NNa2O2P (Cmc21, #36)
functional: ML-r2SCANh
static εr: 5.88

Hg5Pd6S28Ta4Zn7 (R3, #146)
functional: ML-r2SCAN
static εr: 11.4

Bi2CuO4 (P4/ncc)
functional: ML-r2SCAN+U and HSE06
static εr: 18.0

CaCeF8Li (I-4, #82)
functional: ML-r2SCAN+U and HSE06
static εr: 10.9

CuMn3S8Sc4 (R3m, #160)
functional: ML-r2SCAN
static εr: 19.6

FeRh2O4 (I41/amd)
functional: ML-PBEsol+U
static εr: 13.7

SrAu2O4 (I41/a)
functional: ML-r2SCAN
static εr: 9.2

CrBi4H6C6O5 (P-1, #2)
functional: ML-r2SCAN
static εr: 16.6

Ba9La2S12 (C2/m, #12)
functional: ML-r2SCAN and r2SCAN+rVV10
static εr: 13.4

SrCoF4 (Cc)
functional: ML-PBEsol+U
static εr: 9.9

Cd2CsIO10Zr2 (P1, #1)
functional: ML-r2SCAN+U and HSE06
static εr: 13.7

HO4PTi (P1, #1)
functional: ML-r2SCAN
static εr: 9.7

ScGaHfO5 (C2/m)
functional: ML-r2SCAN
static εr: 15.0

InMn2O6W (P1, #1)
functional: ML-r2SCAN+U and HSE06
static εr: 23.1

Ac3AsO3 (C2/m, #12)
functional: ML-r2SCAN
static εr: 27.7

Bi2HfO6Sr (R3, #146)
functional: ML-r2SCAN
static εr: 31.8

Ca2O8Ti3 (P63mc, #186)
functional: ML-r2SCAN
static εr: 47.2

C5H4O2N2 (P21)
functional: ML-r2SCAN and HSE06
static εr: 3.83

Ba6Mg2MoO13Ti (P63mc, #186)
functional: ML-r2SCANh
static εr: 18.3

La2MgO6Pd (P21/c, #14)
functional: ML-r2SCAN
static εr: 20.1

Cu2WS5 (C2/m)
functional: ML-HSE06
static εr: 6.9

LaMg2P4V (Pmn21, #31)
functional: ML-r2SCAN
static εr: 16.6

Cl4F2Rb2Zr (C2/m, #12)
functional: ML-r2SCAN and r2SCAN+rVV10
static εr: 6.43

Al2Li7N8NbSc2 (P-1, #2)
functional: ML-r2SCAN
static εr: 20.7